Approximate values: calculated results with some random noise added.

Note on MgTe2(110) on a trigonal La2O3(0001) substrate: work of separation with approximate r2SCAN+rVV10 is about 0.94 J/m².
The binding energy (positive if they attract) (Fermi level at the conduction band's bottom) obtained with approximate HSE06 for the Cl–N complex (Cl_O–N_O) in monoclinic ZrO2 (P2_1/c) is about -0.12 eV.
For a system consisting of N substituting for As at the In0.25Ga0.75As/GaAs(001) heterointerface (at a coverage of 1.56 × 10¹⁴ atoms cm⁻²), the approximate r²SCAN shift of the band offsets (In0.25Ga0.75As less GaAs) is 0.05 eV.
In the case of substitutional P on Si site 3 (2 Ni and 2 Si neighbors) in layer 1 of the a-Ni0.50Si0.50/Si interface (sample 2), the shift of the electron barrier from approximate r2SCAN (VASP, unrelaxed, k points: 4) is -0.5 eV.
The approximate r²SCAN upper bound on the migration barrier (in all three dimensions) for P migration by the interstitial mechanism in HfZrO4 (Pc, ordered ferroelectric, charge -1) is about 1.89 eV.
